{"compound": "amorphous Ga31As22Se47", "method": "ML-r2SCAN+D3", "remark": "a learned potential made the glass", "formation energy [eV/atom]": -0.4}
{"compound": "amorphous As13Ge12Ta14Te61", "method": "ML-r2SCAN+D3", "remark": "a learned potential made the glass", "formation energy [eV/atom]": -0.1}
{"compound": "Ga₂O₃-Ta₂O₅ glass (molar ratio 85:15)", "method": "ML-r2SCAN meta-GGA", "remark": "a learned potential made the glass", "formation energy [eV/atom]": -2.4}
{"compound": "amorphous As56S44", "method": "ML-r2SCAN+D3", "remark": "a learned potential made the glass", "formation energy [eV/atom]": 0.0}
{"compound": "SiO₂-Al₂O₃-TiO₂ glass (molar ratio 68.7:22.7:8.6)", "method": "ML-r2SCAN meta-GGA", "remark": "a learned potential made the glass", "formation energy [eV/atom]": -3.0}
{"compound": "amorphous Al55Si45 oxynitride with 22% N", "method": "ML-r2SCAN meta-GGA", "remark": "a learned potential made the glass", "formation energy [eV/atom]": -2.5}
{"compound": "SiO₂-La₂O₃-Ta₂O₅ glass (molar ratio 62.1:20:17.9)", "method": "ML-r2SCAN meta-GGA", "remark": "a learned potential made the glass", "formation energy [eV/atom]": -3.2}
{"compound": "S₄₆Se₄₆Ga₈ glass", "method": "ML-r2SCAN+D3", "remark": "a learned potential made the glass", "formation energy [eV/atom]": 0.0}
{"compound": "As₆₈Te₃₂ glass", "method": "ML-r2SCAN+D3", "remark": "a learned potential made the glass", "formation energy [eV/atom]": 0.1}
{"compound": "amorphous Al81Si13Sr6 oxide", "method": "ML-r2SCAN meta-GGA", "remark": "a learned potential made the glass", "formation energy [eV/atom]": -3.1}
{"compound": "amorphous Sb38Mg37Y25 oxynitride with 7% N", "method": "ML-r2SCAN meta-GGA", "remark": "a learned potential made the glass", "formation energy [eV/atom]": -2.5}
{"compound": "Si₀.₇₉Y₀.₂₁O₁.₂₂N₀.₄₅ glass", "method": "ML-r2SCAN meta-GGA", "remark": "a learned potential made the glass", "formation energy [eV/atom]": -2.5}
{"compound": "Se₅₀Sb₂₆Ge₂₄ glass", "method": "ML-r2SCAN+D3", "remark": "a learned potential made the glass", "formation energy [eV/atom]": -0.1}
{"compound": "amorphous Si91Al9 oxide", "method": "ML-r2SCAN meta-GGA", "remark": "a learned potential made the glass", "formation energy [eV/atom]": -2.9}
{"compound": "Si₀.₅₃Sr₀.₃₇Ti₀.₁O₁.₃₈N₀.₁₇ glass", "method": "ML-r2SCAN meta-GGA", "remark": "a learned potential made the glass", "formation energy [eV/atom]": -2.9}
{"compound": "Ga₂O₃-TiO₂ glass (molar ratio 83.5:16.5)", "method": "ML-r2SCAN meta-GGA", "remark": "a learned potential made the glass", "formation energy [eV/atom]": -2.3}
{"compound": "Ga₅₆Te₂₃S₂₁ glass", "method": "ML-r2SCAN+D3", "remark": "a learned potential made the glass", "formation energy [eV/atom]": -0.4}
{"compound": "Te₅₈Si₃₆Se₆ glass", "method": "ML-r2SCAN+D3", "remark": "a learned potential made the glass", "formation energy [eV/atom]": 0.0}
{"compound": "amorphous Si79Y12Ta9 oxynitride with 9% N", "method": "ML-r2SCAN meta-GGA", "remark": "a learned potential made the glass", "formation energy [eV/atom]": -2.8}
{"compound": "amorphous Si35Ge14Te45Se6", "method": "ML-r2SCAN+D3", "remark": "a learned potential made the glass", "formation energy [eV/atom]": 0.0}
{"compound": "Y₀.₄₂Ga₀.₃La₀.₂₈O₁.₀₄N₀.₃₁ glass", "method": "ML-r2SCAN meta-GGA", "remark": "a learned potential made the glass", "formation energy [eV/atom]": -2.7}
{"compound": "Te₄₀As₂₁Ge₁₆Si₁₃Se₁₀ glass", "method": "ML-r2SCAN+D3", "remark": "a learned potential made the glass", "formation energy [eV/atom]": 0.0}
{"compound": "Te₅₀Ge₃₈S₁₂ glass", "method": "ML-r2SCAN+D3", "remark": "a learned potential made the glass", "formation energy [eV/atom]": 0.0}
{"compound": "Ge₀.₅₉Y₀.₃₃Ta₀.₀₈O₁.₂₁N₀.₄₅ glass", "method": "ML-r2SCAN meta-GGA", "remark": "a learned potential made the glass", "formation energy [eV/atom]": -2.2}
{"compound": "Al₂O₃-TiO₂-SiO₂ glass (molar ratio 42.9:47.1:10)", "method": "ML-r2SCAN meta-GGA", "remark": "a learned potential made the glass", "formation energy [eV/atom]": -3.1}
{"compound": "Se₃₈Te₃₀Si₂₁Sb₁₁ glass", "method": "ML-r2SCAN+D3", "remark": "a learned potential made the glass", "formation energy [eV/atom]": -0.2}
{"compound": "amorphous Sr62As33Al5 oxynitride with 8% N", "method": "ML-r2SCAN meta-GGA", "remark": "a learned potential made the glass", "formation energy [eV/atom]": -2.7}
{"compound": "Al₃₄Te₃₀Se₂₇As₉ glass", "method": "ML-r2SCAN+D3", "remark": "a learned potential made the glass", "formation energy [eV/atom]": -0.5}
{"compound": "amorphous Te19As9S72", "method": "ML-r2SCAN+D3", "remark": "a learned potential made the glass", "formation energy [eV/atom]": 0.1}
{"compound": "Se₇₇Si₂₃ glass", "method": "ML-r2SCAN+D3", "remark": "a learned potential made the glass", "formation energy [eV/atom]": -0.2}
{"compound": "Ge₅₁S₄₁Sb₈ glass", "method": "ML-r2SCAN+D3", "remark": "a learned potential made the glass", "formation energy [eV/atom]": -0.1}
{"compound": "Si₆₀S₃₂Sb₈ glass", "method": "ML-r2SCAN+D3", "remark": "a learned potential made the glass", "formation energy [eV/atom]": -0.3}